Machine-learning estimates, not calculations

Q: What does ML-predicted r2SCAN+rVV10 give for B3 AlSb(110)/pyrite-type PtAs2(100)?
A: The work of separation is 1.19 J/m².